Nb(110)/Tb(10-10), lattice match 4 by ML-r2SCAN+rVV10 (remark: this method failed a lab check) -> work of separation 2.8 J m⁻²
LiF(100)/AgAlO₂(10-10) by ML-r2SCAN+rVV10 (remark: this method failed a lab check) -> work of separation 0.4 J m⁻²
KCl(100)/Fe(110) by ML-r2SCAN+rVV10 (remark: this method failed a lab check) -> work of separation 0.6 J m⁻²
Mo₃Si(111)/AlP(111)A, lattice match 2 by ML-r2SCAN+rVV10 (remark: this method failed a lab check) -> work of separation 3.5 J m⁻²
BaF₂(111)/CsO(010) by ML-r2SCAN+rVV10 (remark: this method failed a lab check) -> work of separation 0.4 J m⁻²
MnSb(10-11)/RbTbSe₂(0001) by ML-r2SCAN+rVV10 (remark: this method failed a lab check) -> work of separation 0.3 J m⁻²
P63/mmc Ti3AlC2(0001) on P42/mnm SnO2(100) by ML-r2SCAN+rVV10 (remark: this method failed a lab check) -> work of separation 5.5 J m⁻²
cubic ZnS(111)B/CaMg₂As₂(0001) by ML-r2SCAN+rVV10 (remark: this method failed a lab check) -> work of separation 1.2 J m⁻²